## YPt2 on α-Ga2O3(0001)
ML-r²SCAN with HSE06 band edges results
remark: this method failed a lab check
n-type barrier height: 0.35 eV

## tetragonal Ba$_{4}$MgO$_{5}$ (barium magnesium oxide) (space group I4, tetragonal)
ML-r²SCAN results
optical dielectric constant: 3.92

## tetragonal MoZrF$_{6}$ (molybdenum zirconium fluoride) (space group I4/mmm, tetragonal), neutral molybdenum vacancy (V$_{Mo}$), Mo-rich regime
ML-r²SCAN+U results
E$_{f}$: 1.01 eV

## rhombohedral LaCo$_{2}$Zn$_{5}$ intermetallic (space group R-3m, rhombohedral)
ML-r²SCAN results
rigidity modulus: 37.2 GPa

## orthorhombic Hf1 S2 Se4 Zn2 Zr1 (space group Fmm2, orthorhombic)
ML-r²SCAN results
electron effective mass: 0.55 m_0

## K2Zn5As4 (space group Cmcm), (001) surface
ML-r²SCAN results
E$_{vac}$ − E$_{VBM}$: 3.15 eV

## trigonal Cr$_{4}$Co$_{8}$Bi$_{6}$O$_{27}$ (chromium cobalt bismuth oxide) (space group P3c1, trigonal)
ML-r²SCAN+U and PBEsol+U results
static k value: 27.0

## orthorhombic Cs$_{3}$AuGe$_{4}$ (cesium gold germanide) (space group Pmmn, orthorhombic)
ML-r²SCAN results
formation energy from the elements: -0.34 eV/atom

## BiV5O10 (space group P1)
ML-r²SCAN+U results
formation energy from the elements: -2.29 eV/atom

## amorphous Ge-Si-La-O-N (cation ratio Ge:Si:La = 58:36:6, N/(N+O) = 0.22)
ML-HSE06 results
remark: a learned potential made the glass
predicted bandgap with tail states: 3.94 eV

## monoclinic Bi1 Li1 O7 P2 (space group P2$_{1}$, monoclinic)
ML-r²SCAN results
optical dielectric constant: 3.12

## Cd$_{0.625}$Zn$_{0.375}$Se/Al$_{0.9375}$In$_{0.0625}$As heterostructure grown on AlAs$_{0.6875}$Sb$_{0.3125}$(001)
ML-HSE06+SOC results
remark: this method failed a lab check
conduction band offset E$_{c}$(In$_{0.0625}$Al$_{0.9375}$As) − E$_{c}$(Zn$_{0.375}$Cd$_{0.625}$Se): 0.68 eV

## monolayer MoSSe (S side down)/NbS$_{2}$
ML-r²SCAN+rVV10 with HSE06 band edges results
remark: this method failed a lab check
n-type barrier height: 1.55 eV

## Zr (space group P6/mmm), dilute V solute
ML-r²SCAN results
solution enthalpy referenced to the pure solute element: 0.61 eV

## Ga7Co3Ag7Ir3 (space group R-3m), neutral Ag vacancy, Ag-rich
ML-r²SCAN results
E$_{f}$: 0.24 eV

## tetragonal FeTiN$_{2}$ (iron titanium nitride) (space group I4$_{1}$/amd, tetragonal)
ML-r²SCAN results
predicted VBM–CBM gap: 0.00 eV